Estimates, from a fitted model

For each compound: ML-estimated highest phonon frequency [cm⁻¹]; ML-estimated thermal conductivity [W/(m K)]; ML-estimated Young's modulus [GPa]; ML-estimated modulus of compression [GPa]; ML-estimated Debye temperature θ_D [kelvin]
Ba2.85Sr0.15ScCO3F7, 1177 1.43 60 59 294
Ga1 H8 K1 N4, 3320 2.33 36.3 23.4 370
Al1 B2 N3, 1115 38.7 486 266 1261
LuGG, 774 7.4 234 183 505
Ce0.91Eu0.09O1.925, 528 7.6 207 196 438
Co1 K2 O2, 603 2.14 37.2 36.9 268
Bi1.2Sb0.8O3, 676 1.27 66 42.3 238
Lu1 O3 Pd1, 629 5.0 190 186 384
CaZn(CO3)2, 1436 3.11 112 98 513
Rb4As3, 228 0.64 20.7 16.9 152
Br4 N6 O2 (P2_1/c), 1515 1.57 12.6 8.6 143
ZnTeO4, 803 10.7 191 162 474
F8 K6 Pd1, 389 1.76 43.9 34.8 311
YGe1.8Sn0.2, 243 13.0 114 76 306
Ga1 H8 N4 Rb1, 3341 2.01 36.0 23.5 341
Zn0.13Mn2.87O4, 665 4.36 143 170 492
Sr2AlFeO5, 789 5.0 160 128 480
F15 Lu2 O6 Rb6 V3, 943 1.14 39.4 30.1 234
O6 Sr2 Y1 Zn1, 725 2.17 131 117 401
O9 Sb1 Si3 Tl1, 1112 2.83 101 67 421
As2 Pd3 Se8 (P-3m1), 311 2.08 29.2 20.6 162
Co1 O12 Sr2 Ta3 Zn1, 885 1.67 172 152 400
Cr7 Cu3 Ni2 O20, 784 3.08 127 122 458
rubidium ditungstate, 956 1.45 79 54 275